ML-r2SCAN+rVV10 gives K6Br2Cl3F in #12 a hole effective mass of 4.7 m_0.
ML-DFT (r2SCAN) predicts that Zr3Au4Sn4 in #9 has a hole effective mass of 0.88 m_0.